Estimates for ideal, clean interfaces

When hexagonal strontium(101̄1) with an orthorhombic nickel monosilicide (011) overlayer is calculated with estimated r2SCAN+rVV10, the work of separation is 2.26 J/m2. We ran estimated r2SCAN+rVV10 on P63/mmc C(0001) on I4/mmm NbGa3(112) and found that its work of separation is 0.26 J/m2. We ran estimated r2SCAN+rVV10 on CuAu(101) on a Sr-terminated cubic perovskite-type strontium molybdate(IV) (001) substrate (remark: this method has passed no lab check, and failed one on pairs that react) and found that its work of separation is 1.35 J/m2. We ran estimated r2SCAN+rVV10 on tetragonal tetrapalladium sulfide (100) with a cubic PdCu₃(110) overlayer and found that its work of separation is 3.42 J/m2. We ran estimated r2SCAN+rVV10 on cubic ScPd₃(111) with a tetragonal pentamolybdenum trisilicide (101) overlayer and found that its work of separation is 3.73 J/m2. When hexagonal copper scandium oxide (112̄2) with a cubic copper(100) overlayer is calculated with estimated r2SCAN+rVV10 (remark: this method failed a lab check: work of separation), the work of separation is 1.74 J/m2. We ran estimated r2SCAN+rVV10 on hexagonal thulium(0001) with a cubic hafnium carbide (100) overlayer and found that its work of separation is 2.72 J/m2. When cubic rubidium oxide (110) with an orthorhombic copper germanide (100) overlayer is calculated with estimated r2SCAN+rVV10 (remark: this method failed a lab check: work of separation), the work of separation is 1 J/m2. We ran estimated r2SCAN+rVV10 on RuAl(110) on NbO(110) (niobium monoxide structure) (remark: this method has passed no lab check, and failed one on pairs that react) and found that its work of separation is 3.44 J/m2. When hexagonal niobium diboride (101̄1) with a tetragonal V₃B₂(100) overlayer is calculated with estimated r2SCAN+rVV10, the work of separation is 4.31 J/m2. We ran estimated r2SCAN+rVV10 on orthorhombic silver metasilicate (011) with a monoclinic tantalum diantimonide (201̄) overlayer (remark: this method failed a lab check: work of separation) and found that its work of separation is 1.29 J/m2. When trigonal ditantalum nitride (101̄0) with a hexagonal Ti₃Se₄(101̄0) overlayer is calculated with estimated r2SCAN+rVV10, the work of separation is 2.05 J/m2. We ran estimated r2SCAN+rVV10 on rhombohedral KNdS₂(0001) with an orthorhombic hafnium digermanide (021) overlayer (remark: this method failed a lab check: work of separation) and found that its work of separation is 0.38 J/m2. We ran estimated r2SCAN+rVV10 on orthorhombic germanium selenide (100) with a tetragonal Hf₃Te₂(001) overlayer (remark: this method failed a lab check: work of separation) and found that its work of separation is 0.35 J/m2. When Pna21 ZnSiN2(010) on Fm-3m BaS(100) is calculated with estimated r2SCAN+rVV10, the work of separation is 0.79 J/m2. We ran estimated r2SCAN+rVV10 on orthorhombic germanium selenide (001) with a cubic LuNiSb(110) overlayer and found that its work of separation is 1.19 J/m2.